Task: estimate the ML model of a dielectric-dependent hybrid with spin–orbit coupling result for the junction between β-Al0.75In0.5Ga0.75O3 and β-(AlxGa1−x)2O3 (x = 0.25), strained to β-Al0.75Ga1.25O3 (010) (remark: this method failed a lab check).
Answer: electron barrier from the first layer into the second 0.6 eV

Q: What does an ML model of a dielectric-dependent hybrid with spin–orbit coupling give for the junction between LaGaxY1−xO3 (x = 0.5) and LaAlxSc1−xO3 (x = 0.25), strained to SrSnO3 (001) (remark: this method failed a lab check)?
A: The electron barrier from the first layer into the second is -0.5 eV.

Q: What does an ML model of a dielectric-dependent hybrid with spin–orbit coupling give for KNbO3/K0.5Na0.5Nb0.5Sb0.5O3 on SrTiO3(001) (remark: this method failed a lab check)?
A: The electron barrier from the first layer into the second is 1.6 eV.

Task: estimate the ML model of a dielectric-dependent hybrid with spin–orbit coupling result for the junction between LaxY1−xGaO3 (x = 0.5) and NaSbO3, strained to K0.5Na0.5Ta0.5Nb0.5O3 (001) (remark: this method failed a lab check).
Answer: electron barrier from the first layer into the second -3.3 eV

Task: estimate the ML model of a dielectric-dependent hybrid with spin–orbit coupling result for the junction between SrHfO3 and BaxSr1−xTiO3 (x = 0.5), strained to Sr0.5Pb0.5HfO3 (001) (remark: this method failed a lab check).
Answer: electron barrier from the first layer into the second -2.4 eV

Task: estimate the ML model of a dielectric-dependent hybrid with spin–orbit coupling result for the junction between β-AlxIn1−xGaO3 (x = 0.75) and β-(AlxGa1−x)2O3 (x = 0.25), strained to β-Al0.5Ga1.5O3 (−201) (remark: this method failed a lab check).
Answer: electron barrier from the first layer into the second -0.2 eV

Q: What does an ML model of a dielectric-dependent hybrid with spin–orbit coupling give for the junction between PbHfO3 and BiScxIn1−xO3 (x = 0.25), strained to K0.5Ag0.5Ta0.75Sb0.25O3 (001) (remark: this method failed a lab check)?
A: The electron barrier from the first layer into the second is 0.6 eV.

Task: estimate the ML model of a dielectric-dependent hybrid with spin–orbit coupling result for K0.5Ag0.5TaO3/LaGaO3 on K0.5Ag0.5Ta0.75Sb0.25O3(001) (remark: this method failed a lab check).
Answer: electron barrier from the first layer into the second 1.8 eV

Q: What does an ML model of a dielectric-dependent hybrid with spin–orbit coupling give for the junction between YxBi1−xScO3 (x = 0.5) and KxAg1−xNbO3 (x = 0.5), strained to KTaO3 (001) (remark: this method failed a lab check)?
A: The electron barrier from the first layer into the second is -2.0 eV.

Task: estimate the ML model of a dielectric-dependent hybrid with spin–orbit coupling result for CaZr0.5Sn0.5O3/PbTiO3 on SrTiO3(001) (remark: this method failed a lab check).
Answer: electron barrier from the first layer into the second -2.7 eV

Q: What does an ML model of a dielectric-dependent hybrid with spin–orbit coupling give for the junction between β-(AlxGa1−x)2O3 (x = 0.25) and β-(AlxGa1−x)2O3 (x = 0.625), strained to β-Al1.5In0.25Ga0.25O3 (001) (remark: this method failed a lab check)?
A: The electron barrier from the first layer into the second is 0.8 eV.

Task: estimate the ML model of a dielectric-dependent hybrid with spin–orbit coupling result for β-Al1.25In0.25Ga0.5O3/β-Al1.5In0.5O3 on β-Al0.75Ga1.25O3(010) (remark: this method failed a lab check).
Answer: electron barrier from the first layer into the second 0.0 eV